Values estimated by a neural network for real and hypothetical materials (not simulated directly)

formula	space group	case	theory	remark	result
monoclinic NaNd2EuSb3	Pc, no. 7	-	ML-r2SCAN+rVV10	-	unscreened plasma frequency 0.56 eV
hexagonal yttrium fluoride carbonate	P-62m, no. 189	-	ML-r2SCAN, quasi-harmonic to first order	-	r²SCAN orientation-averaged coefficient of linear thermal expansion at 300 K 11.1 ×10⁻⁶ K⁻¹
P4/nmm NdOBr(001) on P-3m1 MgO2H2(0001), fit 2	-	-	ML-r2SCAN+rVV10 with HSE06 band edges	4f levels left out	barrier height for holes going from NdOBr to MgO2H2 -2.18 eV
Cl-doped Pd at 400 K	-	-	ML-DFT-r2SCAN	-	free energy of grain boundary segregation -0.91 eV
rhombohedral LiMg2IO6	R3, no. 146	-	ML-DFT-r2SCAN	-	total (electronic + ionic) dielectric constant 9.2
amorphous Ge86Se14 oxide	-	-	ML-r2SCAN+rVV10	a learned potential made the glass	density (d) 3.69 g/cm³
Hg in Ir at 600 K	-	-	ML-DFT-r2SCAN	-	free energy of grain boundary segregation -0.99 eV
monoclinic Na2TlSbCl6	P21, no. 4	(010) surface plane	ML-DFT-r2SCAN	-	surface energy per unit area 0.13 J/m²
cubic barium sulfide (100) contacted by rock-salt neodymium monosulfide (100)	-	-	ML-r2SCAN+rVV10 with HSE06 band edges	this method failed a lab check; 4f levels left out	Schottky barrier height for electrons 0.07 eV
RbAs4O6I	P6/mmm	-	ML-r2SCAN and r2SCAN+rVV10	-	electronic part of the relative permittivity (εel) 4.07
anti-Ruddlesden–Popper Ca4Bi2O	-	La substitutional on Ca	ML-DFT-HSE06	further charges may be stable	transition level ε(+/0) measured from the VBM 1.40 eV
monoclinic Sr2C3	C2/m, no. 12	-	ML-DFT-HSE06	-	predicted band gap Eg 1.66 eV
amorphous La39Na35Si26 oxide	-	-	ML-r2SCAN+rVV10	a learned potential made the glass	density (d) 4.48 g/cm³
amorphous Ge–Sb–Te–S (11 at.% Ge, 18 at.% Sb, 63 at.% Te and 8 at.% S)	-	-	ML-r2SCAN+rVV10	a learned potential made the glass	formation energy 0.01 eV/atom
CsMg2(BO3)Cl2	R32	-	ML-DFT-r2SCAN	-	total (electronic + ionic) dielectric constant 4.95
monoclinic La6Ge2NS	P21/c, no. 14	-	ML-r2SCAN+rVV10	-	predicted band gap Eg 0.00 eV
PdAs2 on 4H-SiC(000-1)	-	-	ML-r2SCAN with HSE06 band edges	this method failed a lab check	Schottky barrier height for electrons 1.48 eV
cubic Ag3TaS4	P-43m, no. 215	-	ML-DFT-HSE06	-	predicted band gap Eg 2.82 eV
amorphous Ge13Te87	-	-	an ML model of a learned potential	-	mass per unit volume 5.55 g/cm³
amorphous zirconium silicon tin oxide (Si/(Zr+Si+Sn) = 0.2, Sn/(Zr+Si+Sn) = 0.09)	-	-	ML-r2SCAN+rVV10	a learned potential made the glass	formation energy -3.34 eV/atom
Mg4Ir5P5	Cmcm	-	ML-DFT-r2SCAN	-	shear modulus G 68 GPa
Cd0.5Zn0.5Se–gallium antimonide heterointerface, (001) orientation, at the in-plane lattice constant of InAs	-	-	ML-HSE06 with spin–orbit coupling	this method failed a lab check	barrier height for electrons going from Zn0.5Cd0.5Se to GaSb 0.48 eV
SrLaTe2F	P4/nmm	(100) surface, from the bulk band edges	ML-r2SCAN+rVV10	-	IP 4.85 eV
monoclinic ScInS2	C2/c, no. 15	Cl substitutional on S	ML-DFT-HSE06	further charges may be stable	transition level ε(+/0) measured from the VBM 0.88 eV
TiRh3–β-Ga2O3(001) interface	-	-	ML-r2SCAN with HSE06 band edges	this method failed a lab check	Schottky barrier height for electrons 0.28 eV
Lu2ZrRe14Sb7N3	P63/mmc	-	ML-DFT-r2SCAN	-	ρ(300 K) 138 μΩ cm
bilayer TaOsTe4	-	-	ML-r2SCAN+rVV10	this method failed a lab check	separation work 0.364 J/m²
Al0.75In0.25P–In0.0625Al0.4375Ga0.5As heterointerface, (001) orientation, at the in-plane lattice constant of GaAs	-	-	ML-HSE06 with spin–orbit coupling	this method failed a lab check	barrier height for electrons going from In0.25Al0.75P to In0.0625Al0.4375Ga0.5As 0.41 eV
SnO2-terminated barium stannate (001) (cubic perovskite type)–iron(110) interface	-	-	ML-r2SCAN+rVV10	this method failed a lab check	work of interfacial separation per unit area 2.33 J/m²
tetragonal PbLa2Te4	I-42d, no. 122	(100) surface plane	ML-r2SCAN+rVV10	-	IP 4.86 eV
amorphous Hf0.69La0.18Zr0.13Ox	-	-	ML-r2SCAN+rVV10	a learned potential made the glass	density (d) 8.32 g/cm³
amorphous Ga62Si21Mg17 oxide	-	-	ML-r2SCAN+rVV10	a learned potential made the glass	density (d) 4.20 g/cm³